Crystal & Symmetry & Case & Method & Remark & Result \\
\hline
interface of CaHfO$_3$ with Pb$_{0.5}$Ca$_{0.5}$SnO$_3$ on a (001) Ba$_{0.5}$Pb$_{0.5}$TiO$_3$ substrate & - & - & an ML model of a dielectric-dependent hybrid + spin-orbit coupling & this method failed a lab check & CBM of Ca$_{0.5}$Pb$_{0.5}$SnO$_3$ relative to CaHfO$_3$ -2.19 eV \\
osmium disulfide (OsS$_2$) & Pa$\bar{3}$ & vacancy on the S sublattice & ML-r2SCAN with HSE06 band edges & further charges may be stable & (0/+1) donor level above the valence band 0.67 eV \\
Pt$_2$Rh & Immm & Pt–Rh antisite pair, charge: 0 & ML-r²SCAN & - & total energy change on exchanging the positions of two nearby atoms 0.11 eV \\
BaSrCdSb2 & Cmc21 & at 300 K & ML-r2SCAN+rVV10 & - & lattice contribution to thermal conductivity in the isotopically pure limit 1.39 W/m-K \\
Ta$_3$LiO$_8$ & P2$_1$/c & Fe dopant on a Li site & ML-r2SCAN with HSE06 band edges & further charges may be stable & (-1/0) acceptor level above the valence band 4.77 eV \\
FeCu4Pd5 & P4/mmm & - & ML-r²SCAN & - & plasma energy 5.50 eV \\
Si$_3$H$_4$NaN$_3$OS$_3$ & P$\bar{1}$ & - & ML-r2SCAN+rVV10 & - & B$_0$ 24.4 GPa \\
Sn$_2$Sr & P$\bar{3}$m1 & - & ML-r²SCAN & - & elastic shear modulus 22.1 GPa \\